Manganese on the tin site in Ta<sub>2</sub>RuPtSn<sub>2</sub> (space group I-42d) was studied in ML-hybrid DFT (HSE06) (remark: further charges may be stable), where its trap level E<sub>t</sub> − E<sub>v</sub> (+1/0) equals 0.06 eV.

NpPuO<sub>5</sub> (space group C2/c) was studied in ML-DFT (r2SCAN), where its hole effective mass equals 4.2 mₑ.

Within ML-r²SCAN+rVV10, Rb12AlGe4NbS18 (space group P-1) is found to have a ΔE<sub>f</sub> of -1.21 eV per atom.

SrMg<sub>2</sub>O<sub>3</sub>(010) surface (space group Cmcm) (from the bulk band edges) was studied in ML-DFT (r2SCAN), where its IP equals 4.59 eV.

The (110) surface of CuCr5S8 (space group F-43m) was studied in ML-DFT (r2SCAN), where its surface energy equals 0.81 J/m².

Within ML-DFT (r2SCAN), TiTl on amorphous ZrO2 with 2 O/nm² between them (remark: a learned potential made the glass) is found to have an ideal work of separation with unrelaxed surfaces of 2.75 J/m².

Within ML-r²SCAN and r²SCAN+rVV10, Mg<sub>4</sub>SnAs<sub>4</sub> (space group P2<sub>1</sub>) is found to have an electronic dielectric constant of 9.9.

amorphous Mo54La29Te17 oxide was studied in ML-r²SCAN+rVV10 (remark: a learned potential made the glass), where its formation energy relative to the pure elements equals -2.54 eV per atom.